Estimated by a model fitted to DFT

Formula; Theory; Remark; Work of separation [J/m²]
hexagonal Be(10-11)/orthorhombic ZrSi2(001) stack; ML-predicted r2SCAN+rVV10; -; 2.45
tetragonal Ta4N5(001)/cubic SiC2N4(100) stack; ML-predicted r2SCAN+rVV10; this method failed a lab check: work of separation; 2.03
cubic Ni3Ge(100)/hexagonal CrSb(0001) stack; ML-predicted r2SCAN+rVV10; -; 3.34
hexagonal ZrB2(0001)/hexagonal Mg(0001) stack; ML-predicted r2SCAN+rVV10; -; 4.09